Learned estimates of DFT results for real and hypothetical materials

BN (No. 194), C substitutional on B by ML-PBE0 (remark: further charges may be stable) => transition level ε(0/+) measured from the VBM 4.0 eV
AsBrF3K (No. 2), missing F atom by ML-DD-RSH-CAM (remark: further charges may be stable) => transition level ε(0/+) measured from the VBM 3.7 eV